| Formula | Symmetry | Theory | Effective LO phonon energy ħω_LO [meV] |
|---|---|---|---|
| CeYAsO2 | I4mm | ML-r²SCAN | 38.0 |
| KBeSb | P4/nmm | ML-r²SCAN+rVV10 and r²SCAN | 29.3 |
| Ba4SrNb2B2Pd5O23 | P-1 | ML-r²SCAN | 45.3 |
| Ga2SbIr2Au | P-1 | ML-r²SCAN | 26.2 |